Machine-learning estimates, not calculations

[surrogate HSE06] InGaZnO4 (P2/m), Na_Ga-N_i complex, an ordered alloy: charge-conserving binding energy for Na_Ga(-2) + N_i(0) → Na_Ga–N_i(-2) = 0.38 eV
[ML-estimated HSE06] theta-Al2O3 (C2/m), Mg_Al-F_i complex: stabilization energy of the pair in Mg_Al(0) + F_i(+1) → Mg_Al–F_i(+1) = 0.76 eV